Estimates from a network trained on simulations for known or invented materials (not first-principles results)

Task: estimate the ML-r²SCAN+rVV10 result for amorphous Te50As12Se38 (remark: a learned potential made the glass).
Answer: modulus of elasticity 16.9 GPa

Q: What does ML-r²SCAN+rVV10 give for amorphous Zr–Si–O–N (22.3 at.% Zr, 15.5 at.% Si, 35.5 at.% O and 26.7 at.% N) (remark: a learned potential made the glass)?
A: The modulus of elasticity is 141 GPa.